Estimates, from a fitted model

ML-estimated band gap [electronvolts]
Ba2CoAg2(SO)2 = 1.70
CrTbTe3 = 0.05
K2Cd0.07Hg5.93Te7 = 0.75
NiNbLuSb2O10 = 3.03
Zr1.8042Ge0.0558CuS4 = 1.19
Pb0.98Sn0.02Se = 0.18
Cs4CoTe3I12 = 1.28
PrVWO6 = 1.49